Q: What does ML-r²SCAN give for Rh8TiSn2 in Immm?
A: The unscreened plasma frequency is 3.1 eV.

Task: estimate the ML-r²SCAN result for VFe3CuGe3Pt2 in P3m1, No. 156.
Answer: unscreened plasma frequency 2.8 eV